{"compound": "monoclinic Tm12Ga3Fe4Te15Se2", "space_group": "P2/c, no. 13", "method": "ML-r2SCAN", "plasma energy ħω_p [eV]": 0.97}
{"compound": "trigonal Ba7PuTi15BiO33", "space_group": "P-31c, no. 163", "method": "ML-r2SCAN+U", "electron effective mass [mₑ]": 9.4}
{"compound": "cubic aluminium monotelluride (100) surface", "space_group": "Fm-3m, no. 225", "method": "ML-r2SCAN", "E_surf [J m⁻²]": 0.12}
{"compound": "monoclinic hafnium(IV) oxide", "space_group": "P2_1/c, no. 14", "system": "Al on the Hf site", "method": "ML-PBE0", "remark": "further charges may be stable", "(+/0) donor level above the valence band [eV]": 0.95}
{"compound": "monoclinic calcium heptafluorotantalate", "space_group": "P2_1/m, no. 11", "method": "ML-HSE06", "electronic dielectric constant": 2.35}
{"compound": "tetragonal Ag2MgI4 (001) surface", "space_group": "I-4, no. 82", "system": "from the bulk band edges", "method": "ML-r2SCAN+rVV10", "IP [eV]": 6.53}
{"compound": "trigonal AgGaP2Se6", "space_group": "P-31c, no. 163", "system": "F on the Se site", "method": "ML-HSE06", "remark": "further charges may be stable", "(0/-) acceptor level above the valence band [eV]": 0.75}
{"compound": "monoclinic vanadyl arsenate (010) surface", "space_group": "Cc, no. 9", "system": "from the bulk band edges", "method": "ML-HSE06", "IP [eV]": 9.68}
{"compound": "monoclinic In2Li4Se13", "space_group": "P2_1/c, no. 14", "system": "N on the Se site", "method": "ML-HSE06", "remark": "further charges may be stable", "(0/-) acceptor level above the valence band [eV]": 0.79}
{"compound": "rhombohedral Nb5Ga2Ni3 (0001) surface", "space_group": "R-3m, no. 166", "method": "ML-r2SCAN+rVV10", "E_surf [J m⁻²]": 2.44}
{"compound": "orthorhombic Ni3Zn4 (111) surface", "space_group": "Pmm2, no. 25", "method": "ML-r2SCAN", "E_surf [J m⁻²]": 1.61}
{"compound": "amorphous scandium zirconium lanthanum oxide (Sc0.72Zr0.17La0.11O1.585)", "method": "ML-r2SCAN+rVV10", "remark": "a learned potential made the glass", "Young modulus [GPa]": 130}
{"compound": "rhombohedral Y2Rh3Si", "space_group": "R-3m, no. 166", "method": "ML-r2SCAN", "compression modulus [GPa]": 156}
{"compound": "crystalline Ta3Ir on amorphous Al2O3", "method": "ML-r2SCAN", "remark": "a learned potential made the glass; this method failed a lab check", "effective work function of the metal on the dielectric [eV]": 4.16}
{"compound": "NbPd3(112) [I4/mmm] on a copper(100) [Fm-3m] substrate, coincidence cell 3", "method": "ML-r2SCAN+rVV10", "remark": "this method failed a lab check", "W_sep [J m⁻²]": 3.63}
{"compound": "monoclinic C2H7B7ClIP2", "space_group": "P2_1/c, no. 14", "method": "ML-r2SCAN+rVV10", "hole effective mass [mₑ]": 5.5}